Estimated by a model fitted to DFT

## HfMo2(111) grown on barium chloride (001)
surrogate r2SCAN+rVV10 results
remark: this method failed a lab check: work of separation
work of separation: 0.99 J/m²

## Ti3AlC(110) grown on ferroelectric orthorhombic hafnium oxide (110)
surrogate r2SCAN+rVV10 results
remark: this method failed a lab check: work of separation
work of separation: 2.97 J/m²

## hexagonal boron nitride (0001) grown on sodium lutetium sulfide (10-14)
surrogate r2SCAN+rVV10 results
work of separation: 0.28 J/m²

## cobalt disulfide (100) grown on hexagonal yttrium disilicide (10-10)
surrogate r2SCAN+rVV10 results
work of separation: 2.28 J/m²